{"formula": "Tl₂ZnSnS₄", "sg": "No. 14", "case": "Al-for-Sn substitution (AlSn)", "xc": "ML-r2SCAN with HSE06 band edges", "remark": "further charges may be stable", "(0/−1) CTL above the VBM [eV]": 0.2}
{"formula": "Al2CrS4", "sg": "P-1", "case": "Cr vacancy", "xc": "ML-r2SCAN with HSE06 band edges", "remark": "further charges may be stable", "(0/−1) CTL above the VBM [eV]": 0.5}
{"formula": "Ba₁₅Al₂GaSi₆N₂₁", "sg": "No. 12", "case": "Si interstitial (Siᵢ)", "xc": "ML-HSE06", "remark": "further charges may be stable", "(0/−1) CTL above the VBM [eV]": 2.1}
{"formula": "AgZn2AlTe4", "sg": "I-4", "case": "Al vacancy", "xc": "ML-r2SCAN+rVV10 with HSE06 band edges", "remark": "further charges may be stable", "(0/−1) CTL above the VBM [eV]": 0.4}
{"formula": "Zn8Te7Se", "sg": "F-43m", "case": "Zn vacancy", "xc": "ML-r2SCAN+rVV10 with HSE06 band edges", "remark": "further charges may be stable", "(0/−1) CTL above the VBM [eV]": 0.2}
{"formula": "Ag₃GaI₄", "sg": "No. 63", "case": "Se-for-I substitution (SeI)", "xc": "ML-HSE06", "remark": "further charges may be stable", "(0/−1) CTL above the VBM [eV]": 0.3}
{"formula": "Cu₂CdSiTeSe₃", "sg": "No. 8", "case": "Mn-for-Cd substitution (MnCd)", "xc": "ML-r2SCAN with HSE06 band edges", "remark": "further charges may be stable", "(0/−1) CTL above the VBM [eV]": 1.5}
{"formula": "gallium(III) selenide (Ga₂Se₃)", "sg": "No. 169", "case": "Mg-for-Ga substitution (MgGa)", "xc": "ML-r2SCAN with HSE06 band edges", "remark": "further charges may be stable", "(0/−1) CTL above the VBM [eV]": 0.5}
{"formula": "Cs3Li2MgPSeS", "sg": "P4/nmm", "case": "S on Cs's site", "xc": "ML-r2SCAN with HSE06 band edges", "remark": "further charges may be stable", "(0/−1) CTL above the VBM [eV]": 0.7}
{"formula": "Cs4Mg3H10", "sg": "Cmce", "case": "H vacancy", "xc": "ML-r2SCAN with HSE06 band edges", "remark": "further charges may be stable", "(0/−1) CTL above the VBM [eV]": 3.9}
{"formula": "Cs₂NaScF₆", "sg": "No. 225", "case": "Gd-for-Na substitution (GdNa)", "xc": "ML-r2SCAN with HSE06 band edges", "remark": "further charges may be stable; 4f levels left out", "(0/−1) CTL above the VBM [eV]": 8.3}
{"formula": "Ca2GeO4", "sg": "I4/mmm", "case": "Ta on Ge's site", "xc": "ML-r2SCAN with HSE06 band edges", "remark": "further charges may be stable", "(0/−1) CTL above the VBM [eV]": 4.8}
{"formula": "NaTlBe2F6", "sg": "C2/c", "case": "N on Be's site", "xc": "ML-r2SCAN with HSE06 band edges", "remark": "further charges may be stable", "(0/−1) CTL above the VBM [eV]": 3.6}
{"formula": "Na₃GaO₃", "sg": "No. 14", "case": "Na vacancy defect (VNa)", "xc": "ML-HSE06", "remark": "further charges may be stable", "(0/−1) CTL above the VBM [eV]": 0.9}
{"formula": "CuP₂Se", "sg": "No. 61", "case": "Br-for-Se substitution (BrSe)", "xc": "ML-DD-RSH-CAM", "remark": "further charges may be stable", "(0/−1) CTL above the VBM [eV]": 0.8}
{"formula": "MgTlGaO4", "sg": "R3m", "case": "N on O's site", "xc": "ML-HSE06", "remark": "further charges may be stable", "(0/−1) CTL above the VBM [eV]": 2.1}